# Surrogate-model predictions for real and hypothetical materials (not simulated directly)

formula & space group & method & energy of formation [eV/atom] \\
\hline
orthorhombic SrGa$_{4}$Fe$_{6}$Ni$_{5}$Rh$_{6}$ & Immm & ML-r²SCAN & -0.30 \\